Machine-learning estimates, not calculations

At the estimated r2SCAN+rVV10 level, hexagonal Pd2Ge(11-21) on top of CsCl-type YbPd(111) shows a W_sep of 2.71 J/m².